Within ML-DFT-r2SCAN, Er5Ga3 on GaAs(001) is found to have an interface energy of -1.28 J m⁻².